Estimated by a model fitted to DFT

We ran ML-HSE06 on Cd on the Hf site paired with a Na_i interstitial in monoclinic HfO2 and found that its stabilization energy of the pair in Cd_Hf(-2) + Na_i(+1) → Cd_Hf–Na_i(-1) is 1.03 eV.